Estimates for ideal, clean interfaces

surrogate r²SCAN+rVV10 run on Fm-3m Cu(100) on P3121 BaZnO2(10-10) (remark: this method failed a lab check: work of separation) finished: work of separation = 1.4 J/m2